Compound  Space group  Case  Method  Migration energy ΔEm [eV]
Mg8TeSe7  F-43m  Mg migration by the vacancy mechanism, charge: 2, path: the easiest  ML-HSE06 on a learned potential's paths  0.8